Task: estimate the ML-HSE result for Cl on O's site in Ba3Sb2O (Pbam) (remark: further charges may be stable).
Answer: (0/-) defect level above the top of the valence band 0.95 eV